# Approximate values from a learned model for real and hypothetical materials (not calculations)

Y32Ge23Se45 glass (at.%); ML-r2SCAN with HSE06's shift (remark: a learned potential made the glass; this method failed a lab check); predicted Tauc gap: 1.8 eV
Ti0.44Hf0.31Al0.25O0.448N0.951 glass; ML-r2SCAN with HSE06's shift (remark: a learned potential made the glass; this method failed a lab check); predicted Tauc gap: 3.0 eV
(HfO2)0.5(TiO2)0.21(GeO2)0.17(ZrO2)0.12 glass; ML-r2SCAN with HSE06's shift (remark: a learned potential made the glass; this method failed a lab check); predicted Tauc gap: 4.4 eV
CaSiBO<sub>x</sub> glass (Ca:Si:B = 55:27:18); ML-r2SCAN with HSE06's shift (remark: a learned potential made the glass; this method failed a lab check); predicted Tauc gap: 6.1 eV
(ZrO2)0.864(La2O3)0.097(Ta2O5)0.04 glass; ML-r2SCAN with HSE06's shift (remark: a learned potential made the glass; this method failed a lab check); predicted Tauc gap: 5.1 eV
(SiO2)0.42(TiO2)0.346(Al2O3)0.13(B2O3)0.105 glass; ML-r2SCAN with HSE06's shift (remark: a learned potential made the glass; this method failed a lab check); predicted Tauc gap: 4.5 eV
(SiO2)0.63(Li2O)0.24(Y2O3)0.13 glass; ML-r2SCAN with HSE06's shift (remark: a learned potential made the glass; this method failed a lab check); predicted Tauc gap: 6.5 eV
amorphous B64Ti29La7 oxide; ML-r2SCAN with HSE06's shift (remark: a learned potential made the glass; this method failed a lab check); predicted Tauc gap: 4.4 eV
Si0.7Zr0.3O0.959N0.694 glass; ML-r2SCAN with HSE06's shift (remark: a learned potential made the glass; this method failed a lab check); predicted Tauc gap: 3.8 eV
Ge16Te26Se58 glass (at.%); ML-r2SCAN with HSE06's shift (remark: a learned potential made the glass; this method failed a lab check); predicted Tauc gap: 1.2 eV
amorphous As39Si61; ML-r2SCAN with HSE06's shift (remark: a learned potential made the glass; this method failed a lab check); predicted Tauc gap: 1.3 eV
amorphous Sn74Mg14Y12 oxide; ML-r2SCAN with HSE06's shift (remark: a learned potential made the glass; this method failed a lab check); predicted Tauc gap: 2.7 eV
(Ta2O5)0.43(Y2O3)0.33(La2O3)0.24 glass; ML-r2SCAN with HSE06's shift (remark: a learned potential made the glass; this method failed a lab check); predicted Tauc gap: 5.1 eV
amorphous Si61Al25Ca14 oxynitride with 37% N; ML-r2SCAN with HSE06's shift (remark: a learned potential made the glass; this method failed a lab check); predicted Tauc gap: 5.3 eV
(PbO)0.508(SiO2)0.362(Bi2O3)0.13 glass; ML-r2SCAN with HSE06's shift (remark: a learned potential made the glass; this method failed a lab check); predicted Tauc gap: 3.5 eV
Hf0.94Al0.06O0.965N0.67 glass; ML-r2SCAN with HSE06's shift (remark: a learned potential made the glass; this method failed a lab check); predicted Tauc gap: 3.4 eV